Compound	Functional	Remark	Work of separation W$_{sep}$ [J/m²]
Ge (100) [Fd$\bar{3}$m] on a LaAlO$_3$ (110) [Pm$\bar{3}$m] substrate	ML-r2SCAN+rVV10	this method failed a lab check	1.16